Output of a DFT surrogate for real and hypothetical materials (not calculations).

compound, space group, system, method, remark, result
Ge6 N11 Sm3, No. 100, "(201) slab, from the bulk band edges", ML-HSE, 4f levels left out, ionization potential (IP) 5.84 eV
BaF2, Pnma, "Tm on Ba's site, in the growth that favours it most", ML-r2SCAN with HSE06 band edges, further charges may be stable, formation energy (E_F = E_g/2) -1.81 eV
C28H28N2O8, No. 2, calculated at 300 K, ML-r²SCAN, -, lattice thermal conductivity without isotope scattering 1.62 W/(m·K)
Ag2 Ca1 Pd1, No. 139, (110) slab, ML-r²SCAN, -, workfunction 3.42 eV
Au1 O32 Sn8 W7, No. 1, "neutral O monovacancy (V_O), under oxygen-rich conditions", ML-HSE, -, formation enthalpy 2.18 eV
TiN(100)/1L-GeS contact, -, -, ML-r2SCAN+rVV10, -, work per unit area to rigidly separate the interface 0.81 J/m²
In0.5Ga0.5Sb/AlSb on InP(001), -, -, ML-HSE06+SOC, this method failed a lab check, VBO (In0.5Ga0.5Sb relative to AlSb) 0.63 eV
"W–Ti–O glass (17.1 at.% W, 10.5 at.% Ti and 72.4 at.% O)", -, -, ML-r2SCAN with HSE06's shift, a learned potential made the glass; this method failed a lab check, predicted optical band gap E_g from the Tauc plot 4.03 eV
"GaAs0.0625Sb0.9375/ZnS0.1875Te0.8125 interface, pseudomorphic on InAs(110)", -, -, ML-HSE06+SOC, this method failed a lab check, CBO (ZnS0.1875Te0.8125 relative to GaAs0.0625Sb0.9375) 0.24 eV
Ba2Ga2TiP2N8, Pmn21, -, "ML-r2SCAN+rVV10, without spin-orbit coupling, over all directions", -, electron band mass 2.23 m₀
Al1 As3 Mg3, No. 62, -, ML-r²SCAN, -, static k value 22.1
I4/m Ti4O5(100) on P42/nmc HgI2(001), -, -, ML-r2SCAN+rVV10, this method failed a lab check, W_sep 1.55 J/m²
GeTeS glass (atomic ratio Ge:Te:S = 46:6:48), -, -, ML-r²SCAN, a learned potential made the glass, static dielectric constant 16.8
Be1 Ge1 N2, No. 160, -, ML-r²SCAN, -, hole effective mass m_p* 0.94 m₀
SrZnCl4, I41/a, -, ML-r²SCAN, without LO-TO splitting, maximum zone-center phonon frequency (no LO-TO splitting) 286 cm-1
Cu1 K1 Se4 Y2, No. 63, "(001) slab, from the bulk band edges", ML-HSE, -, ionization potential (IP) 5.19 eV
Mg2 O4 Sn1, No. 12, -, ML-r²SCAN, -, optical dielectric constant 3.17
Li1 Ni1 O9 P3, No. 146, -, ML-HSE, -, optical dielectric constant 2.57
La2Fe2GaGe3, P1, -, ML-r²SCAN, -, K_0 83 GPa
SrMg2MnSe4, Cmcm, -, ML-r²SCAN, -, electron band mass 0.81 m₀
orthorhombic CdP2(100) grown on tetragonal MgGeAs2(101), -, -, ML-r2SCAN+rVV10 with HSE06 band edges, -, VBO (CdP2 relative to MgGeAs2) -0.21 eV
amorphous As21Si14Te49Se16, -, -, ML-HSE, a learned potential made the glass, predicted E_g excluding tail states 1.66 eV
"Si0.21875Ge0.78125/In0.625Ga0.375P interface, pseudomorphic on Si0.5Ge0.5(001)", -, -, ML-HSE06+SOC, this method failed a lab check, CBO (In0.625Ga0.375P relative to Si0.21875Ge0.78125) 0.00 eV
KSi3SbAsH7, P3m1, -, ML-r2SCAN+rVV10, -, electron band mass 0.45 m₀